A fitted model's guesses for materials that may not exist:

Calculations on Ca2Zn5Ga (P2/m) with ML-r2SCAN yield a Drude plasma energy ħΩ_p of 4.60 eV.
Calculations on SrNiGe (P2_1/c) with ML-r2SCAN yield a Drude plasma energy ħΩ_p of 2.17 eV.
Calculations on Ir2ZrIn2 (P4/mbm) with ML-r2SCAN yield a Drude plasma energy ħΩ_p of 3.80 eV.
Calculations on MgPdPtGa (Cmme) with ML-r2SCAN yield a Drude plasma energy ħΩ_p of 6.78 eV.
With ML-r2SCAN, we obtain for FeZn8 (I4/mmm) a Drude plasma energy ħΩ_p of 5.63 eV.
With ML-r2SCAN, we obtain for LaPdCuGe2 (R-3) a Drude plasma energy ħΩ_p of 4.63 eV.
Calculations on Lu2PtGe6 (Cmce) with ML-r2SCAN yield a Drude plasma energy ħΩ_p of 3.25 eV.
With ML-r2SCAN, we obtain for ordered Ca2.5Sr0.5Zn2 (P4/mmm) a Drude plasma energy ħΩ_p of 4.67 eV.
With ML-r2SCAN, we obtain for Sc2Co5CuB2 (P4/mbm) a Drude plasma energy ħΩ_p of 2.51 eV.
Calculations on Ba4YbCu6AgPb (R3m) with ML-r2SCAN yield a Drude plasma energy ħΩ_p of 2.37 eV.
Calculations on La12Zr6Pd (Im-3) with ML-r2SCAN yield a Drude plasma energy ħΩ_p of 2.20 eV.
Calculations on SrY8Cu4Si4C3O4 (P3m1) with ML-r2SCAN yield a Drude plasma energy ħΩ_p of 2.39 eV.
Calculations on Sc6FeS2 (P-62m) with ML-r2SCAN yield a Drude plasma energy ħΩ_p of 1.84 eV.
With ML-r²SCAN+rVV10, from the Fermi surface, we obtain for Hf3SbS8 (R-3m) a mean intraband plasma frequency of 1.84 eV.
With ML-r2SCAN, we obtain for Cu8ZnIn2 (P-1) a Drude plasma energy ħΩ_p of 7.50 eV.
Calculations on Rh2HfSi (Fm-3m) with ML-r2SCAN yield a Drude plasma energy ħΩ_p of 4.38 eV.
Calculations on Ca5Zn2Ge2 (Cmce) with ML-r2SCAN yield a Drude plasma energy ħΩ_p of 2.25 eV.
With ML-r2SCAN, we obtain for Y3PdAl2 (P4/mmm) a Drude plasma energy ħΩ_p of 3.56 eV.
With ML-r2SCAN, we obtain for Ca2Zr4Pd3Au (P-6m2) a Drude plasma energy ħΩ_p of 2.59 eV.
With ML-r²SCAN, from the Fermi surface, we obtain for VPd (P4/nmm) a mean intraband plasma frequency of 4.02 eV.
Calculations on Ti2Nb2Si2Pd5Ru5 (Pmc2_1) with ML-r2SCAN yield a Drude plasma energy ħΩ_p of 2.44 eV.
Calculations on Y6Mg3Co7Tc3 (Immm) with ML-r2SCAN yield a Drude plasma energy ħΩ_p of 2.02 eV.
Calculations on Ta5Pd4Au (R-3m) with ML-r2SCAN yield a Drude plasma energy ħΩ_p of 5.73 eV.
With ML-r2SCAN, we obtain for Sc15Pa4Fe6Te8 (Cmcm) a Drude plasma energy ħΩ_p of 1.32 eV.
With ML-r²SCAN+rVV10, we obtain for FrAu2BiSb (P2_1/m) a Drude plasma energy ħΩ_p of 3.46 eV.
With ML-r2SCAN, we obtain for La4Pd3Ga (Imm2) a Drude plasma energy ħΩ_p of 2.70 eV.
Calculations on CuRhZn2 (Cmcm) with ML-r2SCAN yield a Drude plasma energy ħΩ_p of 5.64 eV.
Calculations on Ba6Ga6Cu6Ge2As5 (Ima2) with ML-r2SCAN yield a Drude plasma energy ħΩ_p of 2.57 eV.
With ML-r2SCAN, we obtain for Ni2GaB9 (P4/mmm) a Drude plasma energy ħΩ_p of 3.44 eV.
With ML-r2SCAN, we obtain for Ca2Pd3ZnGa4 (P-4m2) a Drude plasma energy ħΩ_p of 5.39 eV.
Calculations on MgPd2In4 (P4/mmm) with ML-r2SCAN yield a Drude plasma energy ħΩ_p of 6.45 eV.
Calculations on Pd8Ge2Te (P-43m) with ML-r2SCAN yield a Drude plasma energy ħΩ_p of 3.74 eV.